README: all listed values are machine-learned estimates of what the stated method would give and should not be cited as calculations or measurements. Some random noise has been added.

The entry for O-ended PdCoO₂(0001) (delafossite structure) covered first with 12.3 atoms/nm² of B and then with Pt₃Sn(111) (remark: not checked against measurements) records the estimated r2SCAN work of separation as 2.4 J/m2.
Here the relaxed work of separation for Ta₂Si(101) (CuAl2 structure) covered first with S at a coverage of 1.14 ML and then with Bi(0001) (remark: not checked against measurements) is given by estimated r2SCAN as 0.2 J/m2.
Modelling Na(110)/TaN-ended TaN(0001) (ε-TaN structure) with 2.1e14 Cl atoms per square centimetre between film and substrate (remark: this method has passed no lab check, and failed one on pairs that react) with estimated r²SCAN+rVV10, one finds that the relaxed film-substrate work of separation is 2.1 J/m2.
Estimated impurity-modified work of separation for the Cu(111)/TiO2-ended SrTiO₃(001) (cubic perovskite structure) interface with Al at a coverage of 0.20 ML (remark: not checked against measurements) (estimated r2SCAN): 1.4 J/m2.
The table lists the estimated r2SCAN interfacial work of separation (both surfaces relaxed, impurity retained by the one that binds it more strongly) for ZrN(110) (rock salt structure) coated with Mo(110), with 3.4e14 N atoms per square centimetre at the boundary (remark: not checked against measurements) as 2.89 J/m2.
The short answer is that the estimated r²SCAN+rVV10 work of separation (relaxed separated slabs minus the joined interface, per unit area, with the impurity on its preferred side) for a film of Na(110) on OsB₂(110) (ruthenium diboride structure) with N at a dose of 9.0e14 cm^-2 at the interface (remark: this method has passed no lab check, and failed one on pairs that react) is 2.5 J/m2.
Density functional theory with estimated r2SCAN puts the work of separation (relaxed, with the impurity staying on whichever surface gives the lower energy) for the CuZn(110)/Ni₂Si(210) (Co2Si structure) interface after the addition of Cr at a coverage of 1/2 ML (remark: not checked against measurements) at 2.9 J/m2.
Note on the Sn(100)/MoB₂(101̄4) (rhombohedral MoB₂ structure) junction incorporating Mg at 13.9 atoms per nm² (remark: not checked against measurements): relaxed work of separation (cost per unit area of detaching the film, with the impurity on the more favourable face) with estimated r2SCAN is about 1.41 J/m2.
Based on estimated r2SCAN, the interfacial work of separation (both surfaces relaxed, impurity retained by the one that binds it more strongly) for the RuAl(110)/Y-ended YB₂(112̄1) (aluminium diboride structure) interface with Al at 11.1 atoms per nm² (remark: not checked against measurements) is estimated at 2.5 J/m2.
Estimated r²SCAN+rVV10 puts the relaxed separation work for the Al(111)/VB(101) (CrB structure) boundary decorated with 3.0 B atoms per square nanometre (remark: this method has passed no lab check, and failed one on pairs that react) at 3.6 J/m2.
Evaluating the separation energy per unit area (after relaxation, impurity kept on the side that minimizes the energy) for the Rh(001)-on-BaWO₄(001) (scheelite structure) interface carrying 9.5 atoms of N per square nanometre (remark: not checked against measurements) with estimated r2SCAN gives 0.1 J/m2.
Next is RuAl(110) in contact with YAlO₃(100) (orthorhombic perovskite structure) across an interface containing S at 0.67 monolayer coverage (remark: not checked against measurements), where estimated r2SCAN puts the relaxed work of separation (cost per unit area of detaching the film, with the impurity on the more favourable face) at about 0.26 J/m2.
Entry for the NiAl(110)/HfSi₂(101) (C49 structure) stack with 1.4e15 atoms/cm² of Cr between the layers (remark: not checked against measurements): estimated r2SCAN work of separation (relaxed separated slabs minus the joined interface, per unit area, with the impurity on its preferred side) = 3.1 J/m2.
Based on estimated r²SCAN+rVV10, the work of separation for the interface between Al(001) and VN(001) (rock salt structure) containing Cl at a dose of 2.7e14 cm^-2 (remark: this method has passed no lab check, and failed one on pairs that react) is estimated at about 0.7 J/m2.
The value we adopt for the estimated r2SCAN separation energy per unit area (after relaxation, impurity kept on the side that minimizes the energy) of Cr(110) on La₂O₃(0001) (A-type sesquioxide structure) with a sheet density of 1.4e15 S atoms per cm² where the two meet (remark: not checked against measurements) is 0.2 J/m2.
Property: relaxed work of adhesion; system: the interface between Ag(111) and Ta-ended TaB₂(0001) (aluminium diboride structure) containing Cl at 1 monolayer coverage (remark: not checked against measurements); estimated r2SCAN value: about 0.2 J/m2.
Estimated r2SCAN puts the relaxed film-substrate work of separation for the Bi(0001)-on-B-ended W₂B(001) (CuAl2 structure) interface carrying H at an areal density of 8.9 nm^-2 (remark: not checked against measurements) at 0.2 J/m2.
